Estimated by a model fitted to DFT

We ran ML-estimated HSE06 hybrid DFT on Nb on Ga's site next to Si on Ga's site in β-Ga2O3 (space group C2/m) and found that its pairing energy (isolated defects minus complex) for Nb_Ga^{+} + Si_Ga^{+} -> (Nb_Ga–Si_Ga)^{2+} is -0.29 eV.
We ran ML-predicted HSE06 hybrid DFT on the Te_N–Li_i pair in β-silicon nitride and found that its pairing energy (isolated defects minus complex) for Te_N^{-} + Li_i^{-} -> (Te_N–Li_i)^{2-} is 0.56 eV.
When the Be_Al–Hf_Al pair in alpha-aluminium oxide is calculated with ML-predicted HSE06 hybrid DFT, the pairing energy (isolated defects minus complex) for E_F = E_v + E_g/2 is 0.83 eV.
When the Si_Al–Zr_Al pair in rhombohedral lanthanum aluminum oxide is calculated with ML-HSE06 hybrid DFT, the pairing energy (isolated defects minus complex) for n-type limit, E_F = E_c is -0.02 eV.